Estimated by a model fitted to DFT

## Pm-3m VTc(111) on Im-3m K(111)
ML-r2SCAN+rVV10 results
work of separation: 1.27 J/m²